Properties predicted by machine learning

Task: estimate the ML-DFT-r2SCAN result for a (0001)-oriented Mn2InMo3Se8 surface (R-3m, #166).
Answer: ΔE_ads(NH3) at the r²SCAN level -1.20 eV

Task: estimate the ML-RPBE result for the (100) surface of MgTa5Ir6 (Immm).
Answer: RPBE ΔE_ads(*H) -0.68 eV